# Estimates from a network trained on simulations (not calculations)

At the ML-r²SCAN level, non-crystalline Zn–P–Ga–O (33 at.% Zn, 7.8 at.% P, 2.6 at.% Ga and 56.5 at.% O) (remark: a learned potential made the glass) shows an εs of 11.

At the ML-r²SCAN level, amorphous Ge39P6Te55 (remark: a learned potential made the glass) shows an εs of 30.

At the ML-r²SCAN level, non-crystalline LaSe (atomic ratio La:Se = 72:28) (remark: a learned potential made the glass) shows an εs of 21.

At the ML-r²SCAN level, non-crystalline Ti–Mg–O–N (32.9 at.% Ti, 4.5 at.% Mg, 46.9 at.% O and 15.6 at.% N) (remark: a learned potential made the glass) shows an εs of 32.